Values estimated by a neural network

ML-r2SCAN+U run on Pt2Co3Ca2Se6O5 (P-31m) finished: F_vib(200 K) = 25.9 meV atom⁻¹
ML-r2SCAN run on ScF3 (Pnma) finished: F_vib(200 K) = 43.2 meV atom⁻¹